Rough figures, taken from calculations and perturbed at random

crystal	case	theory	binding energy (positive if they attract) (In_Hf(-1) + Ti_Hf(-1) → In_Hf–Ti_Hf(-2)) [eV]
monoclinic HfO2	In on Hf's site next to Ti on Hf's site	approximate HSE06	-0.42